According to ML-r2SCAN, PdPtF in Cmmm has a Drude plasma frequency of 4.51 eV.

According to ML-r2SCAN, TaCrAs$_{2}$ in P6$_{3}$/mmc has a Drude plasma frequency of 2.34 eV.